Estimated by a model fitted to DFT

Cu2SnTe3(121) (Imm2) on an Ir(111) (Fm-3m) substrate; surrogate r²SCAN+rVV10; work of separation 2.4 J/m²
MoSi2(001) (I4/mmm) on a Na2S(111) (Fm-3m) substrate; surrogate r²SCAN+rVV10 (remark: this method failed a lab check: work of separation); work of separation 0.5 J/m²
Pm-3m Ti3AlC(111) on Pmmn TaNi3(100); surrogate r²SCAN+rVV10; work of separation 4.6 J/m²
Zr9S2(001) (I41/amd) on an OsSi(100) (P213) substrate; surrogate r²SCAN+rVV10 (remark: this method failed a lab check: work of separation); work of separation 4.7 J/m²
Co2MnSi(111) (Fm-3m) on a Nb5B6(010) (Cmmm) substrate; surrogate r²SCAN+rVV10; work of separation 5.1 J/m²
Fm-3m PbF2(111) on F-43m ZnTe(111)B; surrogate r²SCAN+rVV10; work of separation 0.5 J/m²
TmAu(110) (Pm-3m) on an YMg(100) (Pm-3m) substrate; surrogate r²SCAN+rVV10; work of separation 2.1 J/m²
MoB2(10-14) (R-3m) on a Ta2Se(001) (P4/nmm) substrate; surrogate r²SCAN+rVV10; work of separation 0.8 J/m²
Ir(111) (Fm-3m) on a Ba2MgWO6(100) (Fm-3m) substrate; surrogate r²SCAN+rVV10 (remark: this method failed a lab check: work of separation); work of separation 1.4 J/m²
Ti3AlN(100) (Pm-3m) on a Rb2O(111) (Fm-3m) substrate; surrogate r²SCAN+rVV10 (remark: this method failed a lab check: work of separation); work of separation 0.4 J/m²
CdSe(10-10) (P63mc) on a RuGa2(010) (Fddd) substrate; surrogate r²SCAN+rVV10; work of separation 1.4 J/m²
YPO4(100) (I41/amd) on an InSe(0001) (P63/mmc) substrate; surrogate r²SCAN+rVV10; work of separation 0.3 J/m²
NbAs(001) (I41md) on a Sn2S3(101) (Pnma) substrate; surrogate r²SCAN+rVV10 (remark: this method failed a lab check: work of separation); work of separation 2.4 J/m²
BaAu2P4(001) (Fddd) on a CeO2(111) (Fm-3m) substrate; surrogate r²SCAN+rVV10; work of separation 1 J/m²
film of Mg(0001) on ZnGa2O4(001); surrogate r²SCAN+rVV10 (remark: this method failed a lab check: a work of adhesion's change between two substrates); work of separation 1.2 J/m²
NbFeSb(110) (F-43m) on a ZnCr2O4(110) (Fd-3m) substrate; surrogate r²SCAN+rVV10; work of separation 2.5 J/m²
Pm-3m Sc3InN(110) on Pm-3n Nb3Ge(110); surrogate r²SCAN+rVV10; work of separation 3 J/m²
Pm-3m PdCu3(100) on Fm-3m VN(100); surrogate r²SCAN+rVV10; work of separation 2 J/m²
NiSb(10-10) (P63/mmc) on a NaMgF3(010) (Pnma) substrate; surrogate r²SCAN+rVV10 (remark: this method failed a lab check: work of separation); work of separation 0.2 J/m²
YScO3(100) (Pnma) on a LaN(100) (Fm-3m) substrate; surrogate r²SCAN+rVV10; work of separation 1 J/m²
ScAl3(110) (Pm-3m) on a NbIr(110) (P4/mmm) substrate; surrogate r²SCAN+rVV10; work of separation 4.1 J/m²
film of Pb(001) on Cu2O(111); surrogate r²SCAN+rVV10 (remark: this method failed a lab check: a work of adhesion's change between two substrates); work of separation 1.1 J/m²
TiAl(001) (P4/mmm) on a C(0001) (P63/mmc) substrate; surrogate r²SCAN+rVV10; work of separation 2.1 J/m²
Tm(0001) (P63/mmc) on a TaNi2(001) (I4/mmm) substrate; surrogate r²SCAN+rVV10; work of separation 4.1 J/m²